Estimated by a model fitted to DFT

β-Ga2O3 in C2/m, complex of a single Ca atom replacing Ga and an extra Cu atom between lattice sites at nearest-neighbour separation by estimated HSE06 -> binding energy (positive if they attract) (Ca_Ga(0) + Cu_i(+2) → Ca_Ga–Cu_i(+2)) 0.53 eV
monoclinic HfO2, Se on O's site next to interstitial F by surrogate HSE06 -> binding energy (positive if they attract) (Fermi level at the host's own trapped hole's level) 0.63 eV